Approximate values from a learned model for real and hypothetical materials (not calculations).

| Compound | Symmetry | Theory | Daylight through a 10 nm film [%] |
|---|---|---|---|
| Co5IrGe4 | P4/mmm | ML-r²SCAN | 26.9 |